orthorhombic Si2N2O(110) deposited on orthorhombic Ca2Si(100), coincidence cell 3 was studied in ML-r2SCAN+rVV10 with HSE06 band edges, where its valence band offset (film relative to the substrate) equals -3.55 eV.
Within ML-r2SCAN+rVV10 with HSE06 band edges, tetragonal MgF2(100) deposited on hexagonal ZnO(10-10) is found to have a valence band offset (film relative to the substrate) of -3.68 eV.
Within ML-r2SCAN+rVV10 with HSE06 band edges, NaCl-type TmN(100) deposited on tetragonal AgTcO4(001) (remark: 4f levels left out) is found to have a valence band offset (film relative to the substrate) of 2.13 eV.
Within ML-r2SCAN+rVV10 with HSE06 band edges, SiC(110) [F-43m] deposited on cubic ZnAl2O4(100) is found to have a valence band offset (film relative to the substrate) of 2.50 eV.